| crystal | theory | remark | effective work function [eV] |
|---|---|---|---|
| crystalline YNbC₂ on an a-HfO₂ substrate, with 4.5 interfacial O atoms per nm² | ML-r2SCAN meta-GGA | a learned potential made the glass; this method failed a lab check | 3.52 |
| crystalline HfBeN₂ on an a-HfO₂ substrate, with 7 interfacial O atoms per nm² | ML-r2SCAN meta-GGA | a learned potential made the glass; this method failed a lab check | 4.37 |
| Hf on an a-SiO₂ substrate | ML-r2SCAN meta-GGA | a learned potential made the glass; this method failed a lab check | 3.71 |
| Y₃Ni on an a-ZrO₂ substrate | ML-r2SCAN meta-GGA | a learned potential made the glass; this method failed a lab check | 3.58 |
| crystalline Sc₃Zr on an a-ZrO₂ substrate | ML-r2SCAN meta-GGA | a learned potential made the glass; this method failed a lab check | 3.48 |
| crystalline NbZrC₂ on an a-HfO₂ substrate, with 4.5 interfacial O atoms per nm² | ML-r2SCAN meta-GGA | a learned potential made the glass; this method failed a lab check | 3.63 |
| crystalline IrNi on amorphous HfO2 | ML-r2SCAN meta-GGA | a learned potential made the glass; this method failed a lab check | 4.89 |
| crystalline W₃ZrC₄ on an a-HfO₂ substrate | ML-r2SCAN meta-GGA | a learned potential made the glass; this method failed a lab check | 4.05 |
| crystalline HfTaC₂ on an a-HfO₂ substrate, with 4.5 interfacial O atoms per nm² | ML-r2SCAN meta-GGA | a learned potential made the glass; this method failed a lab check | 3.61 |
| CoRe on amorphous SiO2 | ML-r2SCAN meta-GGA | a learned potential made the glass; this method failed a lab check | 4.38 |
| Hf3Fe on amorphous ZrO2 | ML-r2SCAN meta-GGA | a learned potential made the glass; this method failed a lab check | 3.68 |
| largely disordered HfFe on amorphous Al2O3 with 7 O/nm² between them | ML-r2SCAN meta-GGA | a learned potential made the glass; this method failed a lab check | 3.80 |
| Tl₃Al on an a-Al₂O₃ substrate | ML-r2SCAN meta-GGA | a learned potential made the glass; this method failed a lab check | 3.71 |
| largely disordered AuSr on an a-HfO₂ substrate, with 2 interfacial O atoms per nm² | ML-r2SCAN meta-GGA | a learned potential made the glass; this method failed a lab check | 3.54 |
| Ti₃Nb on an a-HfO₂ substrate, with 4.5 interfacial O atoms per nm² | ML-r2SCAN meta-GGA | a learned potential made the glass; this method failed a lab check | 3.68 |
| In₃Ru on an a-SiO₂ substrate | ML-r2SCAN meta-GGA | a learned potential made the glass; this method failed a lab check | 4.05 |